Estimates for ideal, clean interfaces

the fluorite-structured cobalt disilicide (111)/gold(001) interface was studied in ML-estimated r2SCAN+rVV10 (remark: this method has passed no lab check, and failed one on pairs that react), where its work of separation W_sep equals 2.69 J/m2.

Fm-3m TaN(100) on I4/mcm TlInTe2(211) was studied in ML-estimated r2SCAN+rVV10 (remark: this method failed a lab check: work of separation), where its work of separation W_sep equals 1 J/m2.

P63/mmc Pt2B(0001) on C2/m TaAs2(10-1) was studied in ML-estimated r2SCAN+rVV10, where its work of separation W_sep equals 2.29 J/m2.

hexagonal Ti2AlC(0001)/FeSi-type PdGa(100) was studied in ML-estimated r2SCAN+rVV10, where its work of separation W_sep equals 3.72 J/m2.

Pm-3n Nb3Te(111) on P63mc ZnS(0001)A [4H polytype] was studied in ML-estimated r2SCAN+rVV10 (remark: this method failed a lab check: work of separation), where its work of separation W_sep equals 2.48 J/m2.

Within ML-estimated r2SCAN+rVV10, cubic SrMg(111)/hexagonal sodium arsenide (0001) (remark: this method failed a lab check: work of separation) is found to have a work of separation W_sep of 0.67 J/m2.

P21/m Ir4Si5(001) on Fm-3m Co2MnSi(110) was studied in ML-estimated r2SCAN+rVV10, where its work of separation W_sep equals 3.25 J/m2.

Within ML-estimated r2SCAN+rVV10, C2/m Sb2AsS2(20-1) on Pnma Sb2S3(100) is found to have a work of separation W_sep of 0.33 J/m2.

tetragonal diplatinum silicide (101)/cubic PdCu3(111) was studied in ML-estimated r2SCAN+rVV10, where its work of separation W_sep equals 3.01 J/m2.

P63/mmc La(0001) on Pm-3n Cr3Si(111) was studied in ML-estimated r2SCAN+rVV10, where its work of separation W_sep equals 3.36 J/m2.

Within ML-estimated r2SCAN+rVV10, the B-ended aluminium diboride-structured aluminum diboride (0001)/titanium aluminide (101) interface (remark: this method has passed no lab check, and failed one on pairs that react) is found to have a work of separation W_sep of 4.25 J/m2.

Within ML-estimated r2SCAN+rVV10, hexagonal strontium(0001)/cubic silicon(110) (remark: this method failed a lab check: work of separation) is found to have a work of separation W_sep of 2.1 J/m2.